Values estimated by a neural network for known or invented materials (not first-principles results):

Calculations on an Ac₂U₂O₇(111) slab (Fd3̄m) (from the bulk band edges) with ML-r2SCAN+U yield a VBM depth below vacuum of 3.1 eV. With ML-DFT (r2SCAN), we obtain for a CaHgTi₂O₆(010) slab (Pmn2₁) (from the bulk band edges) a VBM depth below vacuum of 6.7 eV. Calculations on a BeSbF₅(112̄) slab (C2/c) (from the bulk band edges) with ML-hybrid DFT (HSE06) yield a VBM depth below vacuum of 9.0 eV. Calculations on a chromium vanadate(001) slab (Cmcm) (from the bulk band edges) with ML-hybrid DFT (HSE06) yield a VBM depth below vacuum of 7.2 eV. With ML-hybrid DFT (HSE06), we obtain for a Sr₈Y₄Mo₃SO₂₄(010) slab (P1̄) (from the bulk band edges) a VBM depth below vacuum of 5.5 eV. Calculations on an AlCrS₃(100) slab (Pnma) (from the bulk band edges) with ML-r2SCAN+rVV10 yield a VBM depth below vacuum of 6.6 eV. With ML-hybrid DFT (HSE06), we obtain for a BaGeS₃(101̄) slab (P2₁/c) (from the bulk band edges) a VBM depth below vacuum of 5.7 eV. Calculations on the (101) surface of CuSeO3 (Pnma) (from the bulk band edges) with ML-hybrid DFT (HSE06) yield a VBM depth below vacuum of 7.2 eV. With ML-DFT (r2SCAN), we obtain for an InSb₃O₆(102) slab (I4̄2m) (from the bulk band edges) a VBM depth below vacuum of 5.9 eV. With ML-hybrid DFT (HSE06), we obtain for a Ba₂In₅P₅(100) slab (Pnma) (from the bulk band edges) a VBM depth below vacuum of 3.1 eV. With ML-r2SCAN+rVV10, we obtain for the (010) surface of Y2(CO3)2(C2O4)·2H2O (Cmcm) (from the bulk band edges) a VBM depth below vacuum of 8.0 eV. With ML-r2SCAN+rVV10, we obtain for a Sm₂MnRhO₆(011) slab (P2₁/c) (from the bulk band edges) (remark: 4f levels left out) a VBM depth below vacuum of 3.8 eV. With ML-hybrid DFT (HSE06), we obtain for the (001) surface of Na3AlTe3 (P21/c) (from the bulk band edges) a VBM depth below vacuum of 5.1 eV. Calculations on a lutetium arsenate(100) slab (I4₁/a) (from the bulk band edges) with ML-hybrid DFT (HSE06) yield a VBM depth below vacuum of 9.1 eV. Calculations on a Zn₁₂TeSe₆S₂O₃(102) slab (I4̄2m) (from the bulk band edges) with ML-r2SCAN+rVV10 yield a VBM depth below vacuum of 5.8 eV. With ML-r2SCAN+rVV10, we obtain for a C₁₇H₉I₂NO₃Pb(100) slab (P1̄) (from the bulk band edges) a VBM depth below vacuum of 5.7 eV. With ML-DFT (r2SCAN), we obtain for a Mg₃CuO₄(100) slab (P4/mmm) (from the bulk band edges) a VBM depth below vacuum of 4.1 eV. Calculations on the (001) surface of CoGePoP (I212121) (from the bulk band edges) with ML-DFT (r2SCAN) yield a VBM depth below vacuum of 4.7 eV. Calculations on a Ba₃Hf₃Mg₆Se₁₃S₂(001) slab (P2₁) (from the bulk band edges) with ML-DFT (r2SCAN) yield a VBM depth below vacuum of 5.6 eV. Calculations on the (100) surface of K3AlS3 (P21/c) (from the bulk band edges) with ML-hybrid DFT (HSE06) yield a VBM depth below vacuum of 4.5 eV. Calculations on an iron vanadate(100) slab (C2/m) (from the bulk band edges) with ML-r2SCAN+U yield a VBM depth below vacuum of 9.2 eV. With ML-DFT (r2SCAN), we obtain for a Sr₃BiYO₆(010) slab (P2₁/c) (from the bulk band edges) a VBM depth below vacuum of 3.5 eV. With ML-hybrid DFT (HSE06), we obtain for a WSi₂P₄(112̄6) slab (R3m) (from the bulk band edges) a VBM depth below vacuum of 5.3 eV. With ML-DFT (r2SCAN), we obtain for a ScFeAg₂C₄O₁₂(112̄0) slab (R3̄) (from the bulk band edges) a VBM depth below vacuum of 6.7 eV. With ML-DFT (r2SCAN), we obtain for a silver hexafluoroantimonate(110) slab (P4₂/mcm) (from the bulk band edges) a VBM depth below vacuum of 8.3 eV. With ML-hybrid DFT (HSE06), we obtain for a KNaMg₃O₄(201̄) slab (Cm) (from the bulk band edges) a VBM depth below vacuum of 4.5 eV. Calculations on a Sr₃As₂O(010) slab (Pbam) (from the bulk band edges) with ML-hybrid DFT (HSE06) yield a VBM depth below vacuum of 1.9 eV. Calculations on the (001) surface of Mo2SiO4 (Fddd) (from the bulk band edges) with ML-hybrid DFT (HSE06) yield a VBM depth below vacuum of 5.7 eV. Calculations on a samarium oxide(101̄) slab (C2) (from the bulk band edges) with ML-DFT (r2SCAN) (remark: 4f levels left out) yield a VBM depth below vacuum of 5.2 eV. Calculations on a CuAu₂F₆(110) slab (C2/c) (from the bulk band edges) with ML-hybrid DFT (HSE06) yield a VBM depth below vacuum of 8.3 eV. Calculations on a NiSi₂O₅(001) slab (P1) (from the bulk band edges) with ML-hybrid DFT (HSE06) yield a VBM depth below vacuum of 8.5 eV. With ML-r2SCAN+rVV10, we obtain for the (010) surface of CsLuMgTe3 (Cmcm) (from the bulk band edges) a VBM depth below vacuum of 2.9 eV.